Surrogate-model predictions

Ag on Zr's site next to Sb on Zr's site in HfZrO4 (Pc) (an ordered alloy) was studied in ML-predicted hybrid DFT (HSE06), where its binding energy of the complex (energy released on pairing) for Fermi level at the host's own trapped hole's level equals 0.1 eV.
Within ML-hybrid DFT (HSE06), a Zn–N defect pair (Zn(Al)–N(i)) in 2H-AlN is found to have a binding energy of the complex (energy released on pairing) for neutral pair from neutral constituents of 2.41 eV.